Estimates from a network trained on simulations for known or invented materials:

Calculations on SmGeAl (Pbcn) with ML-DFT-r2SCAN yield a minimum plasma frequency of 2.10 eV.
Calculations on Cu4Ir2Pd3 (P-4m2) with ML-DFT-r2SCAN yield a minimum plasma frequency of 3.24 eV.
With ML-DFT-r2SCAN, we obtain for ScZr3Ag2 (C2/m) a minimum plasma frequency of 2.11 eV.
Calculations on SrSc9Si6Ir6Rh4 (Pc) with ML-DFT-r2SCAN yield a minimum plasma frequency of 1.29 eV.
With ML-DFT-r2SCAN, we obtain for V2Rh2Au (P4/mbm) a minimum plasma frequency of 2.75 eV.
With ML-DFT-r2SCAN, we obtain for Y2NbPt3Si4 (P-4m2) a minimum plasma frequency of 1.21 eV.
With ML-DFT-r2SCAN, we obtain for ZrCu4Ag2Ge2S13 (I-42m) a minimum plasma frequency of 0.95 eV.
With ML-DFT-r2SCAN, we obtain for Ti2Zn2CuPd2 (R-3m) a minimum plasma frequency of 2.59 eV.
With ML-DFT-r2SCAN, we obtain for ZrTiAgAs (Cmcm) a minimum plasma frequency of 2.08 eV.
With ML-DFT-r2SCAN, we obtain for Ge8NiSn2 (Immm) a minimum plasma frequency of 3.17 eV.
Calculations on CaCo2Sb6Pt2 (Ama2) with ML-DFT-r2SCAN yield a minimum plasma frequency of 1.95 eV.
With ML-DFT-r2SCAN, we obtain for AcHfGaSi (Amm2) a minimum plasma frequency of 2.15 eV.
With ML-DFT-r2SCAN, we obtain for La3Ir2Ni9 (Immm) a minimum plasma frequency of 1.93 eV.
Calculations on Ca2Ni3AsGe (Pmma) with ML-DFT-r2SCAN yield a minimum plasma frequency of 1.56 eV.
With ML-DFT-r2SCAN, we obtain for Ti2PtGa3 (P63/mmc) a minimum plasma frequency of 2.10 eV.
With ML-DFT-r2SCAN, we obtain for NbCo2Ni (R-3m) a minimum plasma frequency of 2.42 eV.